Surrogate-model predictions for materials that may not exist

According to ML-r²SCAN+rVV10 with HSE06 band edges, HfTe3(001)/SrWO4(101) (remark: this method failed a lab check) has an electron barrier height of 4.18 eV.

According to ML-DFT-r2SCAN, the LaSn3/c-BN(110) interface has an interface energy of 2.92 J/m^2.

According to ML-RPBE, an Yb2BN2(1 0 1) slab (space group #139) has a RPBE-calculated hydrogen adsorption energy ΔE_H* of -0.54 eV.

At the ML-r²SCAN+U+rVV10 level, Tl2Fe3CuCl7F4 (space group #2) shows a m_e* of 15.7 m_0.

At the ML-DFT-HSE06 level, a BaTi(AsO4)2(1 0 1) slab (space group #12) (from the bulk band edges) shows a VBM depth below vacuum of 8.62 eV.

At the ML-r²SCAN+rVV10 with HSE06 band edges level, the PtO2(110)/Ca3GeO(121) interface shows a band offset VBM(PtO2) − VBM(Ca3GeO) of -1.23 eV.

At the ML-DFT-HSE06 level, Y2MgTe4 (space group P2/m) shows an electronic dielectric constant of 7.59.

At the ML-DFT-r2SCAN level, melt-quenched amorphous Hf-Ta-Al-O (cation ratio Hf:Ta:Al = 58:38:4) (remark: a learned potential made the glass) shows a static dielectric constant of 18.4.

According to ML-DFT-r2SCAN, Ag3Ge4Au (space group #31) has a shear modulus μ of 18.4 GPa.

At the ML-r²SCAN+rVV10 level, the CaSO4(001)/TaRu(101) interface (remark: this method failed a lab check) shows a work of separation (WoS) of 1.11 J/m^2.

At the ML-r²SCAN+rVV10 level, C2H3KN8O2 (space group #2) shows a m_e* of 10.5 m_0.

According to ML-HSE06 + spin-orbit coupling, MgS/InAs on GaAs0.4375Sb0.5625(110) (remark: this method failed a lab check) has a band offset VBM(MgS) − VBM(InAs) of -2.37 eV.

At the ML-DFT-r2SCAN level, LiAlO2 (space group #61) shows a B_0 of 98 GPa.

At the ML-DFT-r2SCAN level, La4Ti32PN32 (space group #6) shows an estimated E_g of 0.00 eV.

At the ML-r²SCAN+rVV10 level, K3ScNp2Te6 (space group #12) shows a hole effective mass m_h* of 1.03 m_0.

According to ML-r²SCAN+U, Mg/Fe site exchange in Mg2FeWO6 (space group #14) (charge: 0) has a formation energy of a close antisite pair of 0.17 eV.